a-Si₂₈Al₇.₇B₂.₇O₄₁.₉N₁₉.₇ by ML-r2SCAN with HSE06's shift (remark: a learned potential made the glass; this method failed a lab check) -> predicted Tauc gap energy E_T 5.54 eV
amorphous Sb35Ge17P9S39 by ML-r2SCAN with HSE06's shift (remark: a learned potential made the glass; this method failed a lab check) -> predicted Tauc gap energy E_T 0.69 eV
a-Se-Te-As-Ge (26 at.% Te, 19 at.% As and 13 at.% Ge, balance Se) by ML-r2SCAN with HSE06's shift (remark: a learned potential made the glass; this method failed a lab check) -> predicted Tauc gap energy E_T 1.15 eV
a-Hf-Lu-Ti-O (cation ratio Hf:Lu:Ti = 76:14:10) by ML-r2SCAN with HSE06's shift (remark: a learned potential made the glass; this method failed a lab check) -> predicted Tauc gap energy E_T 4.43 eV
a-Te-Sb-Se (27 at.% Sb and 5 at.% Se, balance Te) by ML-r2SCAN with HSE06's shift (remark: a learned potential made the glass; this method failed a lab check) -> predicted Tauc gap energy E_T 0.55 eV
a-Se-Sb-Ga (34 at.% Sb and 13 at.% Ga, balance Se) by ML-r2SCAN with HSE06's shift (remark: a learned potential made the glass; this method failed a lab check) -> predicted Tauc gap energy E_T 1.25 eV
a-Al₄₁.₆O₅₀.₂N₈.₂ by ML-r2SCAN with HSE06's shift (remark: a learned potential made the glass; this method failed a lab check) -> predicted Tauc gap energy E_T 4.94 eV
amorphous Ge30Sb30S28Se12 by ML-r2SCAN with HSE06's shift (remark: a learned potential made the glass; this method failed a lab check) -> predicted Tauc gap energy E_T 0.61 eV